README: all listed values are machine-learned estimates of what the stated method would give and should not be cited as calculations or measurements. Some random noise has been added.

At the estimated HSE06 level, the binding energy of the complex (neutral pair from neutral constituents, positive if bound) for a pair made of yttrium substituting for indium and sulfur at an interstitial site in monoclinic IGZO (No. 10, an ordered alloy) is 0.4 eV.
Within the estimated r2SCAN approximation, the work of separation after relaxation for the TiN(001)/FeSi-type CoSi(110) interface with 0.54 ML of Cl (remark: not checked against measurements) takes the value 0.86 J m-2.
Checked the estimated r2SCAN work of separation for Au(001) bonded to scheelite-type HfGeO4(001) with S impurities at 3.4e14 cm⁻² in between (remark: not checked against measurements) and got about 0.1 J m-2.
Property: segregation energy per atom (most stable interface position minus a position inside the semiconductor); system: Te occupying one Si site at the interface of SiGe(110) with an overlayer of PtSi (remark: an idealized interface); estimated r2SCAN value: about -1.81 eV.
Using estimated HSE06, we find that the binding energy (positive if they attract) (between neutral defects) for the complex formed by the Mn interstitial and Au on the Ge site in zincblende SiGe (F-43m, ordered alloy) is about 1.8 eV.
The value we adopt for the estimated HSE06 association energy (positive if bound) for neutral defects of N_i-Cl_O in Cu2O (#224) is about 2.9 eV.
Estimated r2SCAN+rVV10 | the Pd(001)/rock salt-type CaO(001) boundary decorated with B at a coverage of 1/4 ML (remark: this method failed a lab check: a work of adhesion's change between two substrates) | work of separation (relaxed, with the impurity staying on whichever surface gives the lower energy) | about 1.4 J m-2
The short answer is that the estimated r2SCAN best-site segregation energy for the Pt_i defect where Sr meets SiGe(001) (remark: an idealized interface) is -2.9 eV.
When the interface between Fe(110) and BaO-terminated cubic perovskite-type BaTiO3(001) containing 8.4e14 Cl atoms per square centimetre (remark: not checked against measurements) is treated with estimated r2SCAN, the relaxed work of separation (cost per unit area of detaching the film, with the impurity on the more favourable face) is 0.01 J m-2.
The binding energy of the complex for neutral defects (positive if bound) that estimated HSE06 assigns to the Si_O–Cu_i center in C-type scandium sesquioxide is about 3.8 eV.
This section concerns the interface between Ag(111) and fluorite-type NiSi2(111) containing an amount of F equivalent to 1/4 ML (remark: this method has passed no lab check, and failed one on pairs that react), whose work of separation in estimated r2SCAN+rVV10 is 1.0 J m-2.
We consider a complex of a missing Ce atom and interstitial O in ceria (ceric oxide) (Fm-3m, no. 225), for which the estimated HSE06 E_bind for neutral defects (energy released on pairing) is 0.7 eV.
The binding energy (positive if they attract) (between neutral defects) obtained with estimated HSE06 for interstitial F next to interstitial W in diamond-cubic Ge (Fd-3m) is 1.3 eV.
Within estimated r2SCAN+rVV10, the interfacial work of separation (both surfaces relaxed, impurity retained by the one that binds it more strongly) for the Sn(100)/Al2O3(0001) (corundum type) interface with an amount of H equivalent to 3/4 ML (remark: this method failed a lab check: a work of adhesion's change between two substrates) comes to about 0.5 J m-2.
The short answer is that the estimated r2SCAN best-site segregation energy for the Li_i defect at the junction of a-Sn0.6Zn0.4O1.6 and Si(001) (remark: an idealized interface; a learned potential made the glass) is -2.3 eV.
